Approximate values from a learned model for known or invented materials (not first-principles results)

With ML-HSE06 hybrid DFT, we obtain for triclinic rubidium iron fluoride (RbFeF6) in No. 2 an electronic permittivity of 2.5.
Calculations on 1L MoSe2 contacted by Cd(10-10) with ML-r²SCAN+rVV10 yield a unrelaxed work of separation of 0.4 J/m².
With ML-r²SCAN+U, we obtain for monoclinic sodium manganese vanadium fluoride (NaMnVF7) in No. 9 (300 K) an isotopically pure lattice thermal conductivity of 1.1 W/(m K).
Calculations on triclinic CuPbAsO4 in No. 2 with ML-HSE06 hybrid DFT yield an estimated band gap of 3.3 eV.